According to ML-r2SCAN+rVV10, tetragonal Y2Se [P4/nmm] has a formation energy of -1.35 eV per atom.

At the ML-r2SCAN+rVV10 level, amorphous In70Sc17Mo13 oxide (remark: a learned potential made the glass) shows an E_form of -2.21 eV per atom.

According to ML-r²SCAN, monoclinic Fe8As2Si (31-1) [C2/m] has a work function Φ of 4.49 eV.

At the ML-r²SCAN level, tetragonal Sr7LaMo6V2N16 [P4mm] shows a formation energy of -1.05 eV per atom.

According to ML-r2SCAN+rVV10 with HSE06 band edges, F-43m ZnTe(110) on F-43m ScNiBi(110) has a hole barrier from ZnTe into ScNiBi of -1.43 eV.

According to ML-r²SCAN, an isolated W solute atom in tetragonal indium metal (In) [I4/mmm] has a solution energy E_sol (elemental solute reference) of 3.10 eV.

At the ML-r2SCAN with HSE06's shift level, non-crystalline 75.1SiO2–19.3GeO2–4.1ZrO2–1.5Al2O3 (mol%) (remark: a learned potential made the glass; this method failed a lab check) shows an estimated Tauc optical gap of 6.13 eV.

According to ML-r²SCAN, amorphous Ga72Fe17Al11 oxide (remark: a learned potential made the glass) has a total dielectric constant (electronic + ionic) of 11.4.

According to ML-HSE06 + SOC, the In0.25Ga0.75As0.0625Sb0.9375/Ga0.625In0.375As heterojunction, pseudomorphic on InP(001) (remark: this method failed a lab check) has an electron barrier from In0.25Ga0.75As0.0625Sb0.9375 into In0.375Ga0.625As of -0.66 eV.

According to ML-r2SCAN and r2SCAN+rVV10, monoclinic Tm2GeTe4 [Pc] has a low-frequency dielectric constant of 26.9.

At the ML-r2SCAN+D3 level, non-crystalline As25Ge33Te31S11 (remark: a learned potential made the glass) shows an estimated bandgap without tail states of 1.10 eV.

At the ML-r2SCAN+rVV10 level, non-crystalline H76C10Si6O8 (2.083 g/cm3) (remark: a learned potential made the glass) shows a Young's modulus of 95 GPa.

At the ML-r²SCAN level, hexagonal La3BeAlS7 [P6_3] (remark: without LO-TO splitting) shows a highest phonon wavenumber at q = 0 (without LO–TO splitting) of 534 cm⁻¹.

According to ML-r2SCAN+rVV10 with HSE06 band edges, a film of calcium cyanamide (01-12) (R-3m) on Sr2SnS4(100) (Ama2) has a hole barrier from CaCN2 into Sr2SnS4 of 0.39 eV.

According to ML-r2SCAN+rVV10, monolayer GeSe on NiSi2(110) has an unrelaxed work of separation W_sep of 0.72 J/m^2.

At the ML-r²SCAN level, TaRu on O-terminated diamond(111) shows an interfacial energy σ of -4.83 J/m^2.